Estimates, from a fitted model

For each compound: ML-estimated thermal conductivity [W/(m K)]; ML-estimated volume per atom [Å³ per atom]
SrNaP3H3N3O6: 1.4 11.31
PtLaRbSe3: 1.1 29.3
GdAsS: 2.5 21.0
EuKO2: 4.2 16.80
KGaPbCl6: 0.63 28.3
Ga4Cd11As4Cl16: 1.0 26.6
NbS5: 3.0 22.4
BiCl7Cs3Li: 0.32 31.7
CrTbAs2: 5.2 19.38
TeBr4: 0.54 35.4
Zr3Na8Te3SO22: 1.9 12.26
K2Si2Se5: 1.0 29.4
CuCr1.8Sn0.2S4: 2.0 17.33
Sr3Zn2SeO4: 2.1 17.09
BiK: 4.2 39.1
PbFBr0.8I0.2: 0.51 23.2
CuBr2O6: 2.1 14.68
Ti0.7V0.3S: 4.9 14.81
Ba6ICl5: 17 34.4
Cd2YbTe2: 1.2 30.0
Sn3Cs2Sb2O10: 1.6 16.41
Zn2MgTe2Se: 2.6 27.5
K2TlI3: 0.48 42.4
Cu3NbS3.13Se0.87: 3.0 20.7
RbTiTe2 (R3m, rhombohedral): 0.9 31.4
Mo4Ga2TaS10: 2.6 18.69
Sn2MnS4 (Cm, monoclinic): 1.0 22.2
RuIn2: 4.3 18.75
Bi2YbTb2: 1.4 30.2
CaHg3Ir4S9.6Se2.4: 1.6 20.4
Sn2Sr3P4: 1.8 27.4
AlI3F12: 1.1 15.89